Machine-learning estimates for materials that may not exist (not first-principles results)

Au<sub>3</sub>In/Ge(100) Schottky contact | ML-r2SCAN with HSE06 band edges (remark: this method failed a lab check) | Schottky barrier Φ<sub>n</sub> 0.68 eV
PdH on InAlAs2(001) | ML-r2SCAN with HSE06 band edges (remark: this method failed a lab check) | Schottky barrier Φ<sub>n</sub> 0.59 eV